Values estimated by a neural network for possibly hypothetical materials.

Q: What does ML-r2SCAN give for NaTaO2F2 [P21/c]?
A: The static dielectric constant is 14.3.

Q: What does ML-r2SCAN give for a (111)-oriented Cs2CaCl4 surface [Pbam]?
A: The surface energy is 0.19 J/m².

Q: What does ML-r2SCAN give for YSc2Pd9 [P4/mmm]?
A: The plasma frequency is 4.18 eV.

Task: estimate the ML-r2SCAN result for the (201) surface of CsScO2 [P4/nmm].
Answer: surface energy 0.64 J/m²

Q: What does an ML model of a learned potential give for amorphous Y49Si37Ta14 oxide?
A: The density is 4.69 g/cm³.

Task: estimate the ML model of a dielectric-dependent hybrid + SOC result for the PbZrO3/AgTaO3 heterojunction, pseudomorphic on LaInO3(001) (remark: this method failed a lab check).
Answer: hole barrier from the first layer into the second 0.25 eV

Q: What does ML-r2SCAN give for Mg4AuGe [P4/mmm]?
A: The shear modulus is 33.6 GPa.

Q: What does ML-r2SCAN give for Mn2RuZnN [F-43m]?
A: The phonon-limited resistivity at 300 K is 62 μΩ cm.

Q: What does ML-r2SCANh give for La8Sb7SiO31F [P1]?
A: The formation energy is -2.71 eV per atom.

Task: estimate the ML-r2SCAN+rVV10 with HSE06 band edges result for ML MoSi2N4 in contact with Hf(0001) (remark: this method failed a lab check).
Answer: electron barrier 0.14 eV

Q: What does ML-r2SCAN give for the (110) surface of Ni4InRu [Pnma]?
A: The surface energy is 1.73 J/m².

Task: estimate the ML-r2SCAN with HSE06 band edges result for a copper-on-indium antisite (CuIn) in CuInSe2 [I-42d] (in the growth environment that most promotes this defect) (remark: further charges may be stable).
Answer: formation energy with Fermi level in mid gap 0.50 eV

Task: estimate the ML-r2SCAN+rVV10 result for the (01-12) surface of Ba3AgUS6 [R-3c] (from the bulk band edges).
Answer: ionization energy 3.71 eV

Task: estimate the ML-RPBE result for the (2-1-12) surface of Au2SiTe6 [P-31m].
Answer: adsorption energy of O by RPBE 0.55 eV

Q: What does ML-r2SCAN give for a (121)-oriented YIrSi3 surface [Pnma]?
A: The surface energy is 1.49 J/m².

Task: estimate the ML-r2SCAN result for a (001)-oriented TaMgSi surface [Pnma].
Answer: surface energy 1.45 J/m²